Approximate values from a learned model for real and hypothetical materials

Q: What does ML-HSE06 give for monoclinic LiEu7Sn7IrRh7 (C2/m)?
A: The estimated band gap is 0.00 eV.

Q: What does ML-HSE06 give for tetragonal Y2Zn4ThO4S5 (P-4m2)?
A: The estimated band gap is 3.50 eV.

Task: estimate the ML-HSE06 result for monoclinic GeZr2O6 (C2/m).
Answer: estimated band gap 4.98 eV

Task: estimate the ML-HSE06 result for cubic Er2Tc2O7 (Fd-3m) (remark: 4f levels left out).
Answer: estimated band gap 2.84 eV